Properties predicted by machine learning (not calculations)

crystal & space group & case & theory & remark & result \\
\hline
ordered Cd$_{0.25}$Hg$_{0.25}$Zn$_{0.5}$Se & I$\bar{4}$2m & - & ML-DFT-r2SCAN & - & formation energy -0.67 eV per atom \\
CuIrSiS$_{4}$ & Imma & temperature: 300 & ML-DFT-r2SCAN & - & mean lattice thermal conductivity with one isotope of each element at 300 K by the Boltzmann equation in r2SCAN 16.5 W/(m K) \\
TiCu$_{3}$Ga & Cmcm & (131) surface & ML-DFT-r2SCAN & - & work function 4.55 eV \\
Ca$_{2}$CdSb$_{2}$ & Pnma & - & ML-r2SCAN+rVV10 & - & predicted band gap 0.56 eV \\
CaGeN$_{2}$ & Pbca & $\mathrm{Tb_{Ca}}$ center & an ML model of the study of a defect (r2SCAN, against HSE06's band edges, with one trapped carrier's self-interaction removed) & further charges may be stable & defect's formation energy in mid-gap, under the growth that favours it 0.44 eV \\
CaLa$_{9}$Gd$_{3}$O$_{19}$ & C2/c & - & ML-DFT-r2SCAN & - & static dielectric constant 18.5 \\
ordered LiAl$_{2}$In$_{0.5}$Ga$_{0.5}$Te$_{4}$ & C2/m & - & ML-r2SCAN+rVV10 & - & bulk modulus 24.4 GPa \\
Ta$_{3}$Mg/a-SiO$_{2}$ gate stack & - & - & ML-DFT-r2SCAN & a learned potential made the glass & unrelaxed work of separation 1.63 J/m² \\
Cs2TeSe4 & C2/m & - & ML-r2SCAN+rVV10 & - & mean electron effective mass 0.57 electron masses \\
V2Co3Pt3 & Pmmm & (011) surface & ML-DFT-r2SCAN & - & work function 4.47 eV \\
YbCd$_{2}$ & Cmce & - & ML-r2SCAN+rVV10 & - & shear modulus 22.5 GPa \\
SrHf0.25Ti0.75O3/Sr0.5Pb0.5Zr0.25Sn0.75O3 on KTa0.25Nb0.75O3(001) & - & - & an ML model of a dielectric-dependent hybrid + SOC & this method failed a lab check & hole barrier from the first layer into the second -0.49 eV \\